Machine-learning estimates, not calculations

ML-predicted r²SCAN+rVV10 gives the rhombohedral NaYS2(0001)/tetragonal ThOS(001) interface a work of separation W_sep of 0.3 J m-2.

ML-predicted r²SCAN+rVV10 predicts that the rhombohedral BaTiF6(01-12)/rhombohedral Al2O3(01-12) interface has a work of separation W_sep of 0.96 J m-2.